Pr2CdO4 (space group I4/mmm) by ML-HSE06 hybrid DFT -> clamped-ion dielectric permittivity ε(∞) 4.21